Estimated by a model fitted to DFT

surrogate r2SCAN+rVV10 run on zircon-type ZrSiO4(100)/tetragonal CdSnAs2(101) stack finished: W_sep = 0.6 J m-2
surrogate r2SCAN+rVV10 run on cubic Cu3VS4(100)/orthorhombic K2Se3(010) stack finished: W_sep = 0.9 J m-2
surrogate r2SCAN+rVV10 run on Pm-3m Fe4N(110) on P42/mnm RuO2(100) finished: W_sep = 3.9 J m-2
surrogate r2SCAN+rVV10 run on tetragonal ZrAl3(001)/cubic NaBr(100) stack (remark: this method failed a lab check: work of separation) finished: W_sep = 0.6 J m-2
surrogate r2SCAN+rVV10 run on Fm-3m Pb(110) on Fd-3m YNi2(111) finished: W_sep = 2.3 J m-2
surrogate r2SCAN+rVV10 run on R-3c Ga2O3(10-11) on Pnma YAlO3(110) finished: W_sep = 2.6 J m-2
surrogate r2SCAN+rVV10 run on bcc Cs(111)/body-centered cubic W(110) stack finished: W_sep = 0.8 J m-2
surrogate r2SCAN+rVV10 run on cubic CuCl(110)/cubic BAs(110) stack finished: W_sep = 0.7 J m-2
surrogate r2SCAN+rVV10 run on face-centered cubic Al(100)/monoclinic Li3TaO4(001) stack (remark: this method failed a lab check: work of separation) finished: W_sep = 0.7 J m-2
surrogate r2SCAN+rVV10 run on P63/mmc Tm(10-10) on R-3m NaN3(01-12) (remark: this method failed a lab check: work of separation) finished: W_sep = 1.3 J m-2
surrogate r2SCAN+rVV10 run on CuZn(110) deposited on Sb2O3(100) (valentinite type) (remark: this method failed a lab check: a work of adhesion's change between two substrates) finished: W_sep = 0.3 J m-2
surrogate r2SCAN+rVV10 run on cubic LaSn3(110)/hexagonal HfB2(10-11) stack finished: W_sep = 2 J m-2
surrogate r2SCAN+rVV10 run on rhombohedral CuRhO2(10-11)/B1 MgO(100) stack finished: W_sep = 1 J m-2
surrogate r2SCAN+rVV10 run on rhombohedral NaErS2(10-14)/orthorhombic In4Se3(100) stack finished: W_sep = 0.8 J m-2
surrogate r2SCAN+rVV10 run on Mo(110) deposited on Li2O(110) (antifluorite type) (remark: this method failed a lab check: a work of adhesion's change between two substrates) finished: W_sep = 1.6 J m-2
surrogate r2SCAN+rVV10 run on Pm-3m PaIr3(100) on Pm-3m TmMg(100) finished: W_sep = 4.7 J m-2